Output of a DFT surrogate for materials that may not exist (not first-principles results).

| Compound | Symmetry | Case | Theory | Work function Φ [eV] |
|---|---|---|---|---|
| Ti$_6$Se$_3$O$_2$ | C2/m | (100) slab | ML-r²SCAN | 3.66 |
| CeSb2O6 | C2/m | (111) surface | ML-r²SCAN | 5.07 |
| aluminum vanadium selenide (AlV$_5$Se$_4$) | P2$_1$ | (101) slab | ML-r²SCAN+rVV10 | 4.38 |
| Ba5Mn2Ga12Co5 | Pm | (001) surface | ML-r²SCAN | 2.16 |
| lanthanum cerium oxide (LaCeO) | P4/nmm | (110) slab | ML-r²SCAN | 2.53 |
| ordered Rb$_{0.5}$Na$_{0.5}$AlSi | P4mm | (100) slab | ML-PBEsol | 2.73 |
| calcium erbium telluride (CaErTe$_2$) | R$\bar{3}$m | (10$\bar{1}$1) slab | ML-r²SCAN | 2.85 |
| Zr3IrS | Cmcm | (010) surface | ML-r²SCAN | 3.78 |
| Mo$_3$S$_3$Br | R$\bar{3}$ | (01$\bar{1}$2) slab | ML-r²SCAN+rVV10 | 5.23 |
| NbNiTe$_9$PdPt$_2$ | Amm2 | (100) slab | ML-r²SCAN+rVV10 | 4.91 |
| Y$_2$Hf intermetallic | C2/m | (20$\bar{1}$) slab | ML-r²SCAN | 3.32 |
| scandium zirconium oxide (Sc$_6$Zr$_2$O) | I4/m | (101) slab | ML-r²SCAN | 3.39 |
| Sc3Hf3Ge2B | P-62m | (10-10) surface | ML-r²SCAN | 3.39 |
| Sc$_3$Pd$_2$ intermetallic | P4/mbm | (111) slab | ML-r²SCAN | 3.46 |
| CaLaIn$_2$Sn$_9$ intermetallic | P4/mmm | (102) slab | ML-r²SCAN | 3.82 |
| scandium germanide (Sc$_4$Ge$_3$) | I$\bar{4}$3d | (110) slab | ML-r²SCAN | 3.51 |